compound & space group & functional & static k value \\
\hline
CsMgTiF6 & Imma & ML-r2SCAN+U and HSE06 & 8 \\
Li6Mg2SnSe6 & R-3 & ML-r2SCAN and r2SCAN+rVV10 & 21 \\
BaInF6 & P2/c & ML-r2SCAN & 10 \\
Ca2Tb7Cu3PoTe13 & R-3m & ML-r2SCAN & 18 \\
Ti2Zn4SeO7 & Pc & ML-r2SCAN0 & 10 \\
BeVO(SeO3)2 & P2_1/c & ML-r2SCAN+U and HSE06 & 7 \\
CaCu(PO4)(OH) & C2/c & ML-r2SCAN & 9 \\
Ni3SiO5 & Pnma & ML-r2SCAN+U and HSE06 & 8 \\
BeZnOSe & P6_3mc & ML-r2SCAN and HSE06 & 9 \\
PbV2O6 & P2_1/c & ML-r2SCAN+U, with HSE06's ε∞ & 33 \\
AgBiLa2O6(O2) & P1 & ML-PBEsol+U & 19 \\
NaMg2AlS4 & C2/m & ML-r2SCAN & 11 \\
MgAgAs & Pnma & ML-r2SCAN & 30 \\
In3GaTe4 & I-42m & ML-r2SCANh & 26 \\
AgIn5Se8 & P-42m & ML-r2SCAN and r2SCAN+rVV10 & 11 \\
ZnCr2S4 & Fd-3m & ML-r2SCAN and HSE06 & 10 \\